Machine-learning estimates (not first-principles results)

- monoclinic Fe3Ni2Zn2 (C2/m): ML-r2SCAN colour parameter L* 80
- Ag3MoF7 (Cm): ML-r2SCAN+U constant-volume specific heat capacity at 298 K 0.44 J/(g K)
- tetragonal Sb2TcN2 (I4/mmm): ML-r2SCAN magnetic moment per atom 0.00 μB per atom
- monoclinic MgGaO(PO4) (P21/c), at T = 300 K: ML-r2SCAN anharmonic phonon line width in % of frequency (heat-capacity-weighted average) 1.6
- orthorhombic Sb6Fe2Te (Immm): ML-r2SCAN total DOS at the Fermi energy 0.27 per eV per atom
- monoclinic Zn2VN3 (C2/c): ML-r2SCAN vibrational contribution to the free energy at 50 K 70 meV atom⁻¹
- orthorhombic Ca2Sn2O5 (Pnma): ML-r2SCAN binding energy E_pol of a hole polaron 163 meV
- Hf3InGaSiGeRu4 (P-43m): ML-r2SCAN spin polarisation of the current 20 %